Approximate values from a learned model for known or invented materials (not simulated directly):

La3O4 [Ibam] / ML-r2SCAN / density 6.1 g/cm³
MgNb2Ni9 [P6_3/mmc] / ML-r2SCAN / absorption of a small sphere in water (700 to 1350 nm) 2.4 μm²/μm³